Estimated by a model fitted to DFT

compound & system & theory & migration barrier [eV] \\
\hline
4H-SiC & diffusion of silicon-site chlorine via silicon vacancies, q=-2 & ML-estimated r²SCAN & 4.24 \\